# Learned estimates of DFT results for known or invented materials (not first-principles results)

With ML-r2SCAN+rVV10, we obtain for La3Zn2Bi6 in C2/m a predicted band gap with SOC of 0.00 eV. With ML-DFT-r2SCAN, we obtain for Ag2Au2Zn in C2/m a volume per atom of 16.7 Å³/atom. With ML-r2SCAN+rVV10, we obtain for YPTeS3 in P-1 a formation energy with SOC of -1.03 eV/atom. Calculations on SrAu5Al2 in Immm with ML-DFT-r2SCAN yield a lowest unscreened intraband plasma energy over electric-field directions of 4.82 eV. With ML-DFT-r2SCAN, we obtain for Cu3MoZn2 in Pmmn an ε″ (interband, 0.5 eV) of 59. With ML-DFT-r2SCAN, we obtain for CePdS3 in Pnma (at 300 K) a cutoff frequency for 50% of the phonon heat transport of 50.2 cm-1. Calculations on LiCa2ClO6 in Fm-3m with ML-DFT-r2SCAN yield a r2SCAN band gap without spin-orbit coupling of 3.42 eV. With ML-DFT-r2SCAN, we obtain for Mg3Mn8Fe4AgGe8 in P321 a maximum integrated spin magnetization within an atomic sphere of 3.57 Bohr magnetons. With ML-r2SCAN+U, we obtain for Co3O5F in P2/m a bulk-to-shear modulus ratio of 1.88. Calculations on BaTiGeO5 in C2/c with ML-DFT-HSE06 yield an electronic zero-frequency reflectivity R(0) of 0.116. With ML-r2SCAN+rVV10, we obtain for K2SnI6 in I4/m a max. phononic bandgap width of 21 cm-1. Calculations on Li8Ag in I4/mmm with ML-DFT-r2SCAN yield a F_vib including zero-point energy at 200 K of 22.9 meV/atom. Calculations on BiSnSe3 in P21/m with ML-r2SCAN+rVV10 yield a predicted band gap with SOC of 0.00 eV. With ML-DFT-r2SCAN, we obtain for NdV6 in P4/nbm a perceptual lightness L* of 80.5. Calculations on Li2Y9As15O37 in Pmm2 with ML-DFT-r2SCAN yield a magnetization M of 0.000 Bohr magnetons per atom. With ML-DFT-r2SCAN, we obtain for TbRuZn in I4mm an ε″ (interband, 1.5 eV) of 25.8. With ML-DFT-r2SCAN, we obtain for Ba3Pd7Rh2 in R-3m a R at λ = 650 nm of 54.9 %. With ML-DFT-r2SCAN, we obtain for ScRhCu2 in P4 a R at λ = 650 nm of 58.0 %. Calculations on ordered BaHf0.5Zr0.5S3 in Fm-3m with ML-r2SCAN+rVV10 yield a theoretical density of 4.85 g/cc. With ML-DFT-r2SCAN, we obtain for Ba14YZn11F53 in P-62m a theoretical density of 5.42 g/cc. With ML-r2SCAN+rVV10, we obtain for Ca6Bi3O2 in I4/mmm a R at λ = 450 nm of 28.8 %. With ML-r2SCAN+U, we obtain for CaMgNi4Te2O12 in P1 a bulk-to-shear modulus ratio of 2.01. With ML-DFT-r2SCAN, we obtain for ScCo2Ge2 in I4/mmm a σ_abs/V for a small spherical nanoparticle in water at λ = 400–700 nm of 16.2 μm²/μm³. Calculations on CuCoIn3 in C2/m with ML-DFT-r2SCAN yield an unscreened Drude plasma energy of 3.66 eV. With ML-r2SCAN with spin–orbit coupling, we obtain for Li2GeSeSO in C2/m a conduction-band spin-splitting coefficient α of 0.0000 eV Å. Calculations on Y3GeTe2 in C2/m with ML-r2SCAN+rVV10 yield an ε″ (interband, 2 eV) of 8.4. With ML-DFT-r2SCAN, we obtain for HfMg2In in Cmcm a ρ × λ (worst axis) of 29.2 ×10⁻¹⁶ Ω m². With ML-DFT-r2SCAN, we obtain for CoRh2Mg in P4/mmm a maximum integrated spin magnetization within an atomic sphere of 2.50 Bohr magnetons. With ML-DFT-r2SCAN, we obtain for Nb5Al in P4/mmm an ε_1 at 633 nm of -7.7. Calculations on Na6PS5I in Cc with ML-DFT-r2SCAN yield a maximum e_33 over all directions of 0.33 C/m². With ML-DFT-r2SCAN, we obtain for LaAlGaCoRh in Cm a density of states at the Fermi energy of 0.514 per eV per atom. Calculations on LuRb3Cl6 in R-3 with ML-r2SCAN+rVV10 yield an energy separation ΔE to the next valence band of 0.000 eV.